Output of a DFT surrogate for real and hypothetical materials (not first-principles results).

ML-r²SCAN with HSE06's shift gives amorphous La76Zr24 oxynitride with 50% N (remark: a learned potential made the glass; this method failed a lab check) an estimated Tauc gap of 2.78 eV.